* Li6Mg2GeS6 (R-3): ML-DFT-HSE06 ΔE_f -1.28 eV per atom